At the ML-r2SCAN+rVV10 level, Sr-terminated strontium stannate (010) (orthorhombic perovskite type) with a CuPd(110) overlayer (remark: this method failed a lab check) shows a work of separation of 1.0 J/m².
According to ML-r2SCAN+rVV10, the (100) surface of Ti2GeSi3 (C2) has a work function of 4.2 eV.
At the ML-DFT-r2SCAN level, a dilute W solute in indium (P6$_3$/mmc, No. 194) shows a heat of solution from its element of 3.2 eV.
According to ML-DFT-r2SCAN, CsGeO$_8$SbTi$_2$ (P6$_3$, No. 173) has a mean electron mass of 6 electron masses.
According to ML-HSE06 with spin–orbit coupling, aluminum phosphide/Ga$_{0.75}$In$_{0.25}$P on GaAs(001) (remark: this method failed a lab check) has an electron barrier from the first layer into the second of 0.5 eV.
According to ML-HSE06 with spin–orbit coupling, In0.375Ga0.625N/In0.0625Al0.3125Ga0.625N on In0.375Ga0.625N(0001) (remark: this method failed a lab check) has an electron barrier from the first layer into the second of 0.9 eV.
At the ML-DFT-r2SCAN level, NbSiTi(010) surface (Fmmm, No. 69) shows a work function of 3.9 eV.
At the ML-DFT-r2SCAN level, Ga$_4$Sc$_3$Ti$_8$Zn (R3, No. 146) shows an energy of formation of -0.3 eV per atom.